Approximate values: calculated results with some random noise added.

The reversible work per unit area to separate the interface into two free surfaces that approximate r²SCAN+rVV10 assigns to Cu(111) bonded to SrO(110) (remark: this method failed a lab check: a work of adhesion's change between two substrates) is about 0.6 J m⁻².
In the case of RuO₂(100) grown on cubic HfO₂(111) (remark: this method failed a lab check: work of separation), the work per unit area to separate the interface into two free surfaces from approximate r²SCAN+rVV10 is 1.9 J m⁻².
Modelling Pm-3m TmMg(110) on Imma Zn2SnO4(001) [spinel (100)] (remark: this method failed a lab check: work of separation) with approximate r²SCAN+rVV10, one finds that the work per unit area to separate the interface into two free surfaces is 3.2 J m⁻².
For ScRh₃(100) grown on NdN(100) (remark: this method failed a lab check: work of separation), the approximate r²SCAN+rVV10 work per unit area to separate the interface into two free surfaces is about 2.53 J m⁻².
The table lists the approximate r²SCAN+rVV10 reversible work per unit area to separate the interface into two free surfaces for Sn(100) on SiC(10−10) (4H structure) (remark: this method failed its lab check) as about 2.99 J m⁻².
Q: What is the approximate r²SCAN+rVV10 work per unit area to separate the interface into two free surfaces for CuAl(001) grown on FeAs₂(101) (remark: this method failed a lab check: work of separation)? A: about 1.85 J m⁻².
The work per unit area to separate the interface into two free surfaces obtained with approximate r²SCAN+rVV10 for Mo₅Si₃(100) grown on SiC₂N₄(100) (remark: this method failed a lab check: work of separation) is about 1.53 J m⁻².
With approximate r²SCAN+rVV10, the work per unit area to separate the interface into two free surfaces for Pna21 ZnGeN2(100) on R-3m B6As(01-12) is 3.2 J m⁻².
Question: For tetragonal ZrO₂(001) grown on CaNb₂O₆(010), what is the work per unit area to separate the interface into two free surfaces in approximate r²SCAN+rVV10? Answer: about 2.89 J m⁻².
At the approximate r²SCAN+rVV10 level, the work per unit area to separate the interface into two free surfaces for LuIr₂(110) grown on AlN(112̄0) (remark: this method failed a lab check: work of separation) is 2.5 J m⁻².
The approximate r²SCAN+rVV10 value of the work per unit area to separate the interface into two free surfaces for monoclinic MoO₂(101̄) grown on LiGa(111) is about 0.68 J m⁻².
Approximate r²SCAN+rVV10 work per unit area to separate the interface into two free surfaces for BaMg₂P₂(0001) grown on Ba₂MgWO₆(111): 1.54 J m⁻².
